Task: estimate the ML-DFT (r2SCAN) result for the (10-1) surface of EuIrSn2 (space group P21/m).
Answer: work function φ 3.30 eV

Q: What does ML-DD-RSH-CAM give for a Cu vacancy (V_{Cu}) in Cu2MgSnTe4 (space group I-42m, no. 121) (remark: further charges may be stable)?
A: The (-/0) acceptor level above the valence band is 0.02 eV.

Q: What does ML-r²SCAN+rVV10 give for melt-quenched amorphous InGeP (atomic ratio In:Ge:P = 59:28:13) (remark: a learned potential made the glass)?
A: The E_form is 0.02 eV/atom.

Q: What does ML-r²SCAN+rVV10 with HSE06 band edges give for a tetragonal WSi2(001)/monazite NdPO4(010) stack (remark: this method failed a lab check; 4f levels left out)?
A: The n-type barrier height is 2.90 eV.

Task: estimate the ML model of a dielectric-dependent hybrid + spin-orbit coupling result for β-Al0.75Ga1.25O3/β-Al1.25Ga0.75O3 (substrate: β-Ga2O3(001)) (remark: this method failed a lab check).
Answer: band offset VBM(β-Al0.75Ga1.25O3) − VBM(β-Al1.25Ga0.75O3) 0.14 eV

Task: estimate the ML-DFT (r2SCAN) result for TiCoSi (space group Pnma, no. 62).
Answer: bare plasma frequency ω_pl 1.94 eV

Q: What does ML-DFT (r2SCAN) give for HfOS (space group P-3m1)?
A: The clamped-ion permittivity ε_∞ computed with the r2SCAN functional is 5.91.

Task: estimate the ML-DFT (r2SCAN) result for Pd8PtAu3 (space group P-1).
Answer: G 45.2 GPa

Q: What does ML-hybrid DFT (HSE06) give for ordered Mg0.5Zn0.5Se(010) surface (space group Pmc2_1, no. 26) (from the bulk band edges)?
A: The IP is 6.75 eV.

Task: estimate the ML-DFT (r2SCAN) result for K4Ga3Te2O10 (space group C2/m, no. 12) (temperature: 300 K).
Answer: lattice thermal conductivity κ_pure of isotopically pure material 1.34 W m-1 K-1

Task: estimate the ML-r²SCAN+rVV10 with HSE06 band edges result for SnO monolayer on a Fe(100) electrode (remark: this method failed a lab check).
Answer: n-type barrier height 1.83 eV

Task: estimate the ML-r²SCAN+rVV10 result for Fd-3m HfW2(111) on I-42d CuInSe2(101) (remark: this method failed a lab check).
Answer: W_sep 3.08 J/m2

Task: estimate the ML-DFT (r2SCAN) result for SmOBr(001) surface (space group P4/nmm, no. 129) (from the bulk band edges) (remark: 4f levels left out).
Answer: IP 7.42 eV

Task: estimate the ML-r²SCAN+rVV10 result for ordered Mg0.125Zn0.875Te (space group Cmc2_1, no. 36).
Answer: B_0 49.6 GPa

Task: estimate the ML-hybrid DFT (HSE06) result for Ba4As2O (space group I4mm).
Answer: high-frequency dielectric constant 7.21

Q: What does ML-DFT (r2SCAN) give for In2As3N7(101) surface (space group P-42_1m, no. 113)?
A: The IP is 5.56 eV.

Q: What does ML-r²SCAN with HSE06's shift give for melt-quenched amorphous Hf–Al–Si–O (31.2 at.% Hf, 1.3 at.% Al, 1 at.% Si and 66.4 at.% O) (remark: a learned potential made the glass; this method failed a lab check)?
A: The predicted Tauc band gap is 5.52 eV.

Q: What does ML-r²SCAN+rVV10 with HSE06 band edges give for WS2 monolayer on a Sc(0001) electrode (remark: this method failed a lab check)?
A: The n-type barrier height is 0.62 eV.

Task: estimate the ML-RPBE result for ordered NiGa0.5Al0.5(210) surface (space group Fm-3m, no. 225).
Answer: adsorption energy of atomic nitrogen at the GGA-RPBE level 0.16 eV

Q: What does ML-DFT (r2SCAN) give for ZrYFe (space group Amm2)?
A: The predicted electronic band gap is 0.00 eV.

Q: What does ML-DFT (r2SCAN) give for KTi2(VO4)3 (space group R-3c, no. 167)?
A: The static ε_r is 27.9.

Task: estimate the ML-DFT (r2SCAN) result for Hf5HgB8 (space group Pmmm, no. 47).
Answer: ρ(300 K) 18.8 uOhm cm

Task: estimate the ML-r²SCAN+rVV10 with HSE06 band edges result for a Te antisite on the Cd site (Te_{Cd}) in ordered CdTe0.25S0.75 (space group Pmm2, no. 25) (at the allowed chemical potentials that minimize its formation energy) (remark: further charges may be stable).
Answer: E_form (E_F at midgap) 1.79 eV

Task: estimate the ML-PBEsol + spin-orbit coupling result for TiAuZnGa (space group Pmmm, no. 47).
Answer: ρ(300 K) 22.6 uOhm cm